Surrogate-model predictions

| Crystal | Functional | Remark | Work of separation [J/m²] |
|---|---|---|---|
| nickel(001) on yttrium disilicate (110) | ML-estimated r2SCAN+rVV10 | this method failed a lab check: a work of adhesion's change between two substrates | 1.36 |
| P4/mmm NbRu(111) on R-3m NaTmS2(0001) | ML-estimated r2SCAN+rVV10 | this method failed a lab check: work of separation | 1.64 |
| I4/mmm Ca4Sb2O(001) on P2/c MgWO4(010) | ML-estimated r2SCAN+rVV10 | - | 0.94 |
| PrMg(100) (Pm3̄m)/copper tantalum telluride (100) (P4̄3m) | ML-estimated r2SCAN+rVV10 | this method failed a lab check: work of separation | 1.63 |
| titanium disilicide (010) (Fddd)/trinickel phosphide (101) (I4̄) | ML-estimated r2SCAN+rVV10 | - | 3.56 |
| Pm-3m VIr3(100) on P63/mmc CrSb(10-10) | ML-estimated r2SCAN+rVV10 | - | 3.77 |
| iridium(110) (Fm3̄m)/Sr₃SnO(100) (Pm3̄m) | ML-estimated r2SCAN+rVV10 | - | 2.98 |
| indium(101) (I4/mmm)/silicon(111) (Fd3̄m) | ML-estimated r2SCAN+rVV10 | this method failed a lab check: work of separation | 1.69 |
| CsCuO(110) (Cmcm)/yttrium phosphate (100) (I4₁/amd) | ML-estimated r2SCAN+rVV10 | - | 0.34 |
| R-3m Y2C(0001) on Pm-3n Mo3Ga(111) | ML-estimated r2SCAN+rVV10 | - | 2.95 |
| Pm-3m YbPd(111) on P63mc CdBr2(0001) | ML-estimated r2SCAN+rVV10 | this method failed a lab check: work of separation | 0.65 |
| YGa₂(101̄1) (P6/mmm)/PtSn(101̄0) (P6₃/mmc) | ML-estimated r2SCAN+rVV10 | - | 1.85 |